* I4/mcm CuAl2(110)/P63/mmc BN(0001): ML-r²SCAN+rVV10 with HSE06 band edges (remark: this method failed a lab check) Ec − EF at the interface 2.80 eV
* Fm-3m Au(111)/P21/c GeS2(001): ML-r²SCAN+rVV10 with HSE06 band edges (remark: this method failed a lab check) Ec − EF at the interface 1.09 eV